These calculated values have been blurred a little, so none is exact

1. baddeleyite (O2Zr), C_O-Sc_Zr associate: approximate HSE06 (remark: C_O–Sc_Zr(+3) has rearranged away from the named sites) transition level above valence band (+5/+3) 2.44 eV
2. o-HfO2 [Pca2_1], Al_Hf-Ti_Hf associate: approximate HSE06 transition level above valence band (-1/-2) 3.56 eV
3. wurtzite AlN, Li_Al-O_N associate: approximate HSE06 transition level above valence band (+1/0) 0.71 eV
4. InGaZnO4 (indium gallium zinc oxide) [P2/m], N_O-F_i associate, modeled as an ordered alloy: approximate HSE06 (remark: N_O–F_i(0) can rearrange into a lower defect; the host may rearrange around N_O–F_i(0); N_O–F_i can rearrange into a lower defect) transition level above valence band (0/-1) 1.93 eV
5. zinc-blende CdTe [F-43m], Cl_Te-In_Cd associate: approximate HSE06 transition level above valence band (+2/0) 1.12 eV
6. alpha-Al2O3, Ca_Al-Cu_i associate: approximate HSE06 (remark: the host may rearrange around Ca_Al–Cu_i(-2)) transition level above valence band (0/-2) 7.75 eV
7. beta-Ga2O3 [C2/m], F_O-Si_Ga associate: approximate HSE06 (remark: F_O–Si_Ga(0) has rearranged away from the named sites; at or just beyond a band edge in HSE06) transition level above valence band (+2/0) 4.47 eV
8. rock-salt MgO, Sc_Mg-H_i associate: approximate HSE06 transition level above valence band (+2/0) 4.23 eV
9. rhombohedral perovskite AlLaO3, N_O-Sr_La associate: approximate HSE06 transition level above valence band (+3/+2) 1.03 eV
10. 4H-SiC [P63mc], Ti on Si's site next to interstitial H: approximate HSE06 transition level above valence band (+1/-1) 1.87 eV
11. zinc-blende SiGe [F-43m], Si vacancy, an ordered alloy: approximate HSE06 transition level above valence band (-1/-2) 0.89 eV
12. alpha-quartz SiO2 [P3221], Sn on Si's site next to interstitial O: approximate HSE06 transition level above valence band (+1/0) 1.8 eV